Predictions of a model fitted to DFT for real and hypothetical materials.

ML-r²SCAN on a learned potential's paths predicts that interstitial zinc diffusion in ZnTiO4 (P2/c) (ion charge: 2, path: the easiest) has a barrier height for migration of 0.6 eV.

ML-r²SCAN on a learned potential's paths predicts that interstitial silicon diffusion in PdZn3Si8 (Pm-3m) (path: the easiest) has a barrier height for migration of 0.5 eV.

ML-r²SCAN+U on a learned potential's paths predicts that H migration by the vacancy mechanism in H7C8NO (P21212) (charge: 3, path: the easiest) has a barrier height for migration of 0.7 eV.

ML-r²SCAN on a learned potential's paths gives strontium vacancy migration in SrLa2B10O19 (C2) (ion charge: 2, path: the easiest) a barrier height for migration of 3.5 eV.

ML-HSE06 on a learned potential's paths predicts that Zn migration by the interstitial mechanism in ZnLa2O4 (Imma) (charge: 2, path: the easiest) has a barrier height for migration of 0.6 eV.

ML-r²SCAN on a learned potential's paths gives oxygen vacancy migration in C4H3BrO4 (P-1) (ion charge: -2, path: the easiest) a barrier height for migration of 0.8 eV.

ML-r²SCAN on a learned potential's paths gives O migration by the vacancy mechanism in RuO2 (P42/nmc) (charge: -2, path: the easiest) a barrier height for migration of 1.4 eV.

ML-r²SCAN on a learned potential's paths predicts that iron vacancy migration in FeV2O6 (C2/m) (ion charge: 2, path: the easiest) has a barrier height for migration of 1.0 eV.

ML-r²SCAN+rVV10 on a learned potential's paths predicts that tin vacancy migration in SrSnAs2 (I4/mcm) (ion charge: 3, path: the easiest) has a barrier height for migration of 1.0 eV.

ML-r²SCAN on a learned potential's paths gives scandium vacancy migration in Sc5Ge3 (P6_3/mcm) (path: the easiest) a barrier height for migration of 1.3 eV.

ML-HSE06 on a learned potential's paths gives silicon vacancy migration in GeSi3 (P-4m2) (path: the easiest) a barrier height for migration of 0.5 eV.

ML-r²SCAN on a learned potential's paths predicts that Mg migration by the vacancy mechanism in MgTc2B2 (P4/mbm) (path: the easiest) has a barrier height for migration of 1.5 eV.

ML-HSE06 on a learned potential's paths gives gallium vacancy migration in V3Ga3As4O22 (P2/c) (ion charge: 3, path: the easiest) a barrier height for migration of 1.9 eV.

ML-HSE06 on a learned potential's paths gives interstitial copper diffusion in Cu4CdZnSn2S8 (P-42m) (ion charge: 1, path: the easiest) a barrier height for migration of 0.2 eV.

ML-HSE06 on a learned potential's paths gives interstitial sulfur diffusion in Tl3TaS4 (I-43m) (path: the easiest) a barrier height for migration of 0.5 eV.

ML-HSE06 on a learned potential's paths gives chlorine vacancy migration in Rb3Sc3Tl3Ge5Cl25 (P312) (ion charge: -1, path: the easiest) a barrier height for migration of 0.4 eV.

ML-HSE06 on a learned potential's paths gives lanthanum vacancy migration in LaDyO2Cl2 (Pmma) (ion charge: 3, path: the easiest) a barrier height for migration of 2.5 eV.

ML-HSE06 on a learned potential's paths gives carbon vacancy migration in C12H11BrO4 (P-1) (ion charge: 2, path: the easiest) a barrier height for migration of 0.9 eV.

ML-r²SCAN on a learned potential's paths gives interstitial silicon diffusion in TiSi (titanium monosilicide) (Fm-3m) (path: the easiest) a barrier height for migration of 0.4 eV.

ML-r²SCAN on a learned potential's paths predicts that Ca migration by the vacancy mechanism in Ca3In2O6 (I4/mmm) (charge: 2, path: the easiest) has a barrier height for migration of 0.7 eV.

ML-r²SCAN on a learned potential's paths predicts that interstitial tellurium diffusion in MgTeSe (Pmn2_1) (ion charge: 2, path: the easiest) has a barrier height for migration of 0.3 eV.

ML-r²SCAN+rVV10 on a learned potential's paths predicts that Se migration by the interstitial mechanism in Na2Pd5Se11 (P3m1) (path: the easiest) has a barrier height for migration of 0.5 eV.

ML-r²SCAN on a learned potential's paths gives cadmium vacancy migration in CdGeAs2 (cadmium germanium diarsenide) (I-42d) (ion charge: 2, path: the easiest) a barrier height for migration of 1.1 eV.

ML-r²SCAN+U on a learned potential's paths predicts that yttrium vacancy migration in YVO3 (Pnma) (ion charge: 3, path: the easiest) has a barrier height for migration of 2.8 eV.

ML-HSE06 on a learned potential's paths gives Mg migration by the vacancy mechanism in Ba35MgO36 (P3m1) (charge: 2, path: the easiest) a barrier height for migration of 2.6 eV.

ML-HSE06 on a learned potential's paths gives cesium vacancy migration in Cs3Ga2GeSbS5 (P-1) (ion charge: 1, path: the easiest) a barrier height for migration of 0.4 eV.

ML-r²SCAN on a learned potential's paths gives beryllium vacancy migration in Be3Nb17GaSi9 (Cm) (path: the easiest) a barrier height for migration of 2.2 eV.

ML-HSE06 on a learned potential's paths predicts that lithium vacancy migration in LiAlS2 (lithium aluminum disulfide) (I-42d) (ion charge: 1, path: the easiest) has a barrier height for migration of 0.6 eV.

ML-r²SCAN on a learned potential's paths gives interstitial titanium diffusion in TiSiO4 (titanium orthosilicate) (I-4m2) (ion charge: 4, path: the easiest) a barrier height for migration of 2.0 eV.

ML-HSE06 on a learned potential's paths gives Y migration by the vacancy mechanism in YVO4 (I41/amd) (charge: 3, path: the easiest) a barrier height for migration of 2.4 eV.

ML-r²SCAN on a learned potential's paths predicts that C migration by the interstitial mechanism in C11H13BrO2Se (Cc) (charge: 2, path: the easiest) has a barrier height for migration of 0.7 eV.

ML-r²SCAN+rVV10 on a learned potential's paths gives interstitial selenium diffusion in Ba2Sb2Se5S4 (C2/m) (ion charge: 1, path: the easiest) a barrier height for migration of 0.5 eV.